Surrogate-model predictions

| formula | symmetry | case | theory | remark | result |
|---|---|---|---|---|---|
| β-Si3N4 | - | Zr-on-Si substitution as a nearest neighbour of substitutional Se on the N site | ML-estimated HSE06 | shallow levels aren't counted | charge transition level (+1/0) below the conduction band minimum 2.42 eV |
| monoclinic HfO2 | P21/c | single O vacancy directly beside I on the O sublattice | estimated HSE06 | shallow levels aren't counted | depth of the +1/-1 level below the CBM 0.82 eV |
| 4H-SiC | - | In_Si-C_i complex | estimated HSE06 | shallow levels aren't counted | ε(+1/0) measured down from the conduction band edge 1.61 eV |
| bixbyite In2O3 | Ia-3 | one Ti atom in place of a host In atom next to As substituting for O | estimated HSE06 | shallow levels aren't counted | depth of the +4/+2 level below the CBM 1.32 eV |
| α-Al2O3 | R-3c | complex of germanium in place of one aluminum atom and a Cr_i interstitial | ML-HSE06 | shallow levels aren't counted | charge transition level (-2/-3) below the conduction band minimum 0.42 eV |